Output of a DFT surrogate:

monoclinic Ba2P3 in P21/c, (10-1) facet, from the bulk band edges / ML-r2SCAN+rVV10 / ionisation energy 3.3 eV
Ba2Lu2CoTe2O12 in R-3, (01-12) surface, from the bulk band edges / ML-r2SCAN+U / ionisation energy 5.1 eV
tetragonal Rb2HfBr5F in I4mm, (112) facet, from the bulk band edges / ML-hybrid DFT (HSE06) / ionisation energy 7.3 eV
orthorhombic ZnAlBO4 in Pnma, (121) facet, from the bulk band edges / ML-hybrid DFT (HSE06) / ionisation energy 8.7 eV